Estimated by a model fitted to DFT

Q: What does ML-predicted r2SCAN+rVV10 give for a film of W(110) on B-terminated MgB2(10−14) (remark: this method has passed no lab check, and failed one on pairs that react)?
A: The work of separation is 3.55 J/m².

Q: What does ML-predicted r2SCAN+rVV10 give for Mo(110) on Ru4Si3(001)?
A: The work of separation is 4.72 J/m².

Task: estimate the ML-predicted r2SCAN+rVV10 result for ZrH2(101) on Nb3Al2C(110).
Answer: work of separation 2.53 J/m²

Q: What does ML-predicted r2SCAN+rVV10 give for Ho(0001) on cubic ZrO2(111) (remark: this method failed a lab check: work of separation)?
A: The work of separation is 2.26 J/m².